In place of calculations or measurements, all entries below give a machine-learned model's estimate of what the named method would yield. Some random noise has been added.

With exchange and correlation described by ML-estimated HSE06 hybrid DFT, the binding energy of the added interstitial for diamond cubic Si (Fd-3m) containing a single ruthenium interstitial attached to the SV complex (remark: all defects neutral) is 3.2 eV.
If ML-estimated HSE06 hybrid DFT is used for the palladium–phosphorus complex (Pd_Ge–P_Si) in zincblende SiGe (alloy with ordered site occupancy), the resulting pair binding energy (positive if bound) for neutral defects is 1.8 eV.
Note on S on Si's site next to interstitial O in diamond cubic Si (Fd-3m): complex binding energy (energy released on pairing) for neutral defects with ML-estimated HSE06 hybrid DFT is about 0.8 eV.
We consider vanadium on Si's site next to interstitial F in zinc-blende SiGe (F-43m, an ordered alloy), for which the ML-estimated HSE06 hybrid DFT binding energy (positive if they attract) (between neutral defects) is 2.2 eV.
The table lists the ML-estimated HSE06 hybrid DFT association energy for neutral pair from neutral constituents (positive if bound) for Nb on Ge's site next to interstitial Zr in diamond-cubic Ge (Fd-3m) as 1.68 eV.
The neutral-interstitial binding energy that ML-estimated HSE06 hybrid DFT assigns to an extra scandium atom between lattice sites attached to the vacancy-dopant cluster C2V in Si is 5.57 eV.
This section concerns H in an interstitial position next to a substitutional Co impurity at the Si site in zinc blende SiGe (ordered alloy), whose Eb (neutral pair from neutral constituents, positive if bound) in ML-estimated HSE06 hybrid DFT is about 2.4 eV.
In the ML-estimated HSE06 hybrid DFT description of a single Al2Te2V defect in diamond cubic Si (Fd-3m), the total binding energy (fully separated minus clustered, neutral charge states throughout) is about 7.5 eV.
